{"formula": "SrPd3Ga2", "sg": "P6/mmm", "xc": "ML-DFT-r2SCAN", "modulus of elasticity in shear [GPa]": 55}
{"formula": "LaTl in contact with SiO2", "xc": "ML-DFT-r2SCAN", "remark": "a learned potential made the glass", "rigid work of separation [J/m²]": 1.85}
{"formula": "BaAu2GeTe2Se2", "sg": "C2", "xc": "ML-DFT-HSE06", "predicted band gap [eV]": 0.86}
{"formula": "Ta9Te8", "sg": "R3m", "case": "neutral Te vacancy, Te-rich", "xc": "ML-DFT-r2SCAN", "formation energy [eV]": 2.61}
{"formula": "RbSb2Ir6S9", "sg": "I41/a", "case": "(101) slab", "xc": "ML-DFT-r2SCAN", "r²SCAN ΔE_ads(S) [eV]": -1.27}
{"formula": "BiSbS3", "sg": "P63", "case": "Ge on Sb's site", "xc": "ML-r2SCAN with HSE06 band edges", "remark": "further charges may be stable", "(0/−) thermodynamic transition level above the valence band edge [eV]": 0.61}
{"formula": "Ba4In8PdPt4Au3", "sg": "P4/nmm", "xc": "ML-DFT-r2SCAN", "modulus of elasticity in shear [GPa]": 18.1}
{"formula": "LiAlF4", "sg": "P4/nbm", "xc": "ML-DFT-r2SCAN", "electronic dielectric constant": 1.96}
{"formula": "Hf2Zr8MnAs5", "sg": "I422", "xc": "ML-DFT-r2SCAN", "predicted band gap [eV]": 0.00}
{"formula": "Sc4AsP3", "sg": "Pm-3m", "xc": "ML-DFT-r2SCAN", "predicted band gap [eV]": 0.00}
{"formula": "Nb4WIn3", "sg": "I4/mcm", "case": "(112) slab", "xc": "ML-DFT-r2SCAN", "electron work function [eV]": 4.03}
{"formula": "Pd6MnAl", "sg": "P4/mmm", "xc": "ML-DFT-r2SCAN", "predicted band gap [eV]": 0.00}
{"formula": "Pb2HfTiO6", "sg": "P4mm", "case": "(211) slab", "xc": "ML-r2SCAN+rVV10", "specific surface energy [J/m²]": 1.22}
{"formula": "Zr5Ge2PtO16", "sg": "Im-3m", "case": "(100) surface", "xc": "ML-r2SCAN+rVV10", "specific surface energy [J/m²]": 1.82}
{"formula": "I4/mcm Ta2Ni(101) on Fm-3m NaBr(110)", "xc": "ML-r2SCAN+rVV10 with HSE06 band edges", "remark": "this method failed a lab check", "n-SBH [eV]": 1.04}
{"formula": "NaHF2(11-20)/SrNiF6(11-20) interface", "xc": "ML-r2SCAN+rVV10 with HSE06 band edges", "ΔEv (NaHF2 relative to SrNiF6) [eV]": 0.78}
{"formula": "Zn(OH)2·H2O", "sg": "R3", "xc": "ML-DFT-r2SCAN", "remark": "without LO-TO splitting", "maximum zone-center phonon frequency (no LO-TO splitting) [cm-1]": 3587}
{"formula": "La4BS2", "sg": "Cmcm", "case": "(100) slab", "xc": "ML-r2SCAN+rVV10", "electron work function [eV]": 2.67}
{"formula": "Sc2InN2", "sg": "R3m", "case": "(11-20) slab", "xc": "ML-DFT-PBEsol", "specific surface energy [J/m²]": 1.35}
{"formula": "Tb2O(SeO3)2", "sg": "P42/ncm", "case": "neutral O vacancy, O-rich", "xc": "ML-DFT-r2SCAN", "formation energy [eV]": 2.57}
{"formula": "BiSnPtInO6", "sg": "Pbcm", "xc": "ML-DFT-r2SCAN", "predicted band gap [eV]": 0.84}
{"formula": "Na2MgO2", "sg": "Pbcn", "xc": "ML-DFT-r2SCAN", "bulk modulus B0 [GPa]": 67}
{"formula": "In2GeTe4", "sg": "P-3m1", "case": "(01-11) slab", "xc": "an ML model of the study of adsorption in HSE06+D4 (starting from r2SCAN+rVV10's structures)", "adsorption energy E_ads of CO calculated using HSE06 with the D4 dispersion correction [eV]": -0.34}
{"formula": "ScHf in contact with SiO2", "xc": "ML-DFT-r2SCAN", "remark": "a learned potential made the glass", "rigid work of separation [J/m²]": 3.60}
{"formula": "Be6ZnAu", "sg": "Pm-3", "case": "(201) surface", "xc": "ML-DFT-r2SCAN", "electron work function [eV]": 4.60}
{"formula": "tetragonal HfO2(101) on top of cubic GaN(110)", "xc": "ML-r2SCAN+rVV10", "remark": "this method failed a lab check", "work of separation per unit area [J/m²]": 1.85}
{"formula": "melt-quenched amorphous 49TeO2-49ZrO2-2Ta2O5 (mol%)", "xc": "ML-r2SCAN with HSE06's shift", "remark": "a learned potential made the glass; this method failed a lab check", "predicted Tauc bandgap Eg [eV]": 3.90}
{"formula": "film of Lu0.6Be0.4O0.79N0.34 on GaN", "xc": "ML-r2SCAN with hybrid band edges", "remark": "a learned potential made the glass; this method failed a lab check", "conduction band offset (Lu0.6Be0.4O0.79N0.34 minus GaN) [eV]": 1.24}
{"formula": "Y2C/Si(110) Schottky contact", "xc": "ML-r2SCAN with HSE06 band edges", "remark": "this method failed a lab check", "n-SBH [eV]": 0.40}
{"formula": "TiW(110) [bcc (110)]/Ga2Se3(010) contact", "xc": "ML-r2SCAN+rVV10 with HSE06 band edges", "remark": "this method failed a lab check", "n-SBH [eV]": 0.70}
{"formula": "In2TeO6", "sg": "P321", "case": "hydrogen at an interstitial site (H_i)", "xc": "ML-DD-RSH-CAM", "remark": "further charges may be stable", "(+/0) thermodynamic transition level above the valence band edge [eV]": 4.44}
{"formula": "Ti2Ga/H-terminated diamond(100) Schottky contact", "xc": "ML-DFT-r2SCAN", "areal energy density of the interface [J/m²]": 1.96}